Values estimated by a neural network (not simulated directly).

According to ML-r2SCAN, a neutral O vacancy (V(O)) in rhombohedral Ni3O (R-3c, #167) (O-rich growth conditions) has an energy of formation of 2.2 eV.
At the ML-r2SCAN level, a neutral O vacancy in Ba3CdTi4O12 (I4mm) (O-rich) shows an energy of formation of 4.6 eV.
According to ML-r2SCAN, a neutral O vacancy (V(O)) in triclinic Cu3Nb2O8 (P-1, #2) (O-rich growth conditions) has an energy of formation of 2.8 eV.
According to ML-r²SCAN+rVV10, a neutral O vacancy (V(O)) in monoclinic PbBi2O4 (C2/m, #12) (O-rich growth conditions) has an energy of formation of 3.2 eV.
According to ML-r2SCAN, a neutral N vacancy in La4CN (I41md) (N-rich) has an energy of formation of 3.5 eV.
At the ML-r2SCAN level, a neutral C vacancy in MgTi4C2N3 (R-3m) (C-rich) shows an energy of formation of 0.2 eV.
At the ML-r2SCAN level, a neutral P vacancy (V(P)) in monoclinic Zr2CoP (P2_1/m, #11) (P-rich growth conditions) shows an energy of formation of 4.7 eV.
At the ML-r2SCAN level, a neutral La vacancy in LaMgGa10HO18 (P-1) (La-rich) shows an energy of formation of 14.1 eV.
According to ML-r²SCAN+rVV10, a neutral N vacancy (V(N)) in rhombohedral La7NBr12 (R-3, #148) (N-rich growth conditions) has an energy of formation of 3.7 eV.
According to ML-r2SCAN, a neutral Ca vacancy (V(Ca)) in monoclinic CaMg20ZnHg3 (C2/m, #12) (Ca-rich growth conditions) has an energy of formation of 2.1 eV.
At the ML-r2SCAN level, a neutral O vacancy (V(O)) in orthorhombic BiSbO3 (Pnnm, #58) (O-rich growth conditions) shows an energy of formation of 3.4 eV.
According to ML-r2SCAN, a neutral As vacancy in SrCo2AsN (Cmcm) (As-rich) has an energy of formation of 3.3 eV.
According to ML-r²SCAN+rVV10, a neutral Se vacancy (V(Se)) in monoclinic Cd2HgSe3 (Cc, #9) (Se-rich growth conditions) has an energy of formation of 1.9 eV.
According to ML-r2SCAN, a neutral P vacancy (V(P)) in hexagonal GaP (P6_3mc, #186) (P-rich growth conditions) has an energy of formation of 4.1 eV.
At the ML-r²SCAN+rVV10 level, a neutral In vacancy (V(In)) in monoclinic In2SnS4 (C2/m, #12) (In-rich growth conditions) shows an energy of formation of 2.2 eV.
At the ML-r2SCAN level, a neutral Sb vacancy in La4NiSb5 (P63/mmc) (Sb-rich) shows an energy of formation of 1.8 eV.
At the ML-r²SCAN+D4 level, a neutral Se vacancy (V(Se)) in rhombohedral CdGa2Se2 (R-3m, #166) (Se-rich growth conditions) shows an energy of formation of 2.7 eV.
According to ML-r2SCAN, a neutral In vacancy in InPt4 (I4/m) (In-rich) has an energy of formation of 2.5 eV.
According to ML-r2SCAN, a neutral Pd vacancy in Pd (Im-3m) (Pd-rich) has an energy of formation of 1.1 eV.
At the ML-r2SCAN level, a neutral Mg vacancy (V(Mg)) in tetragonal Mg2Ir5SiB2 (P4/mbm, #127) (Mg-rich growth conditions) shows an energy of formation of 2.6 eV.
At the ML-r2SCAN level, a neutral As vacancy (V(As)) in triclinic Na2Zn3B6As3C2N3 (P-1, #2) (As-rich growth conditions) shows an energy of formation of 3.9 eV.
At the ML-HSE06 level, a neutral S vacancy (V(S)) in tetragonal TmAgS2 (I4_1md, #109) (S-rich growth conditions) shows an energy of formation of 2.7 eV.
According to ML-r2SCAN, a neutral La vacancy (V(La)) in monoclinic La3Y2Co2 (C2/m, #12) (La-rich growth conditions) has an energy of formation of 1.7 eV.
According to ML-r2SCAN, a neutral Sc vacancy (V(Sc)) in hexagonal Sc5Ge3B (P6_3/mcm, #193) (Sc-rich growth conditions) has an energy of formation of 2.6 eV.
According to ML-HSE06, a neutral O vacancy (V(O)) in monoclinic Cs2Ta2CrUO12 (C2/m, #12) (O-rich growth conditions) has an energy of formation of 1.6 eV.
At the ML-PBEsol level, a neutral Mg vacancy (V(Mg)) in tetragonal Mg2Sc2Ga2P4PtRh10 (P4/mmm, #123) (Mg-rich growth conditions) shows an energy of formation of 1.9 eV.
According to ML-r2SCAN, a neutral O vacancy (V(O)) in monoclinic CdGa4Hf(AsO4)6 (Cm, #8) (O-rich growth conditions) has an energy of formation of 1.9 eV.
At the ML-HSE06 level, a neutral Se vacancy (V(Se)) in rhombohedral KZrAsSe (R3m, #160) (Se-rich growth conditions) shows an energy of formation of 4.0 eV.
At the ML-r²SCAN+U level, a neutral W vacancy (V(W)) in monoclinic Sr2CaWO6 (P2_1/c, #14) (W-rich growth conditions) shows an energy of formation of 15.8 eV.
At the ML-r2SCAN level, a neutral Mn vacancy in MnGa (P4/mmm) (Mn-rich) shows an energy of formation of 1.1 eV.
According to ML-r2SCAN, a neutral Sc vacancy (V(Sc)) in monoclinic HfScPd8 (C2/m, #12) (Sc-rich growth conditions) has an energy of formation of 4.8 eV.
According to ML-r²SCAN+rVV10, a neutral F vacancy in Ba2PdF2 (P-3m1) (F-rich) has an energy of formation of 6.1 eV.